Ag1 O4 Se1 (C2/c, no. 15) | ML-r²SCAN (remark: without LO-TO splitting) | maximum zone-center phonon frequency (no LO-TO splitting) 854 1/cm
Ba4 O6 Zr1 (Pnma, no. 62) | ML-r²SCAN (remark: without LO-TO splitting) | maximum zone-center phonon frequency (no LO-TO splitting) 613 1/cm
Hf7 Pd7 S10 Yb2 (Pca2$_{1}$, no. 29) | ML-r²SCAN (remark: without LO-TO splitting) | maximum zone-center phonon frequency (no LO-TO splitting) 366 1/cm
Cd1 Hg1 Mg2 S4 (Cmce, no. 64) | ML-r²SCAN (remark: without LO-TO splitting) | maximum zone-center phonon frequency (no LO-TO splitting) 359 1/cm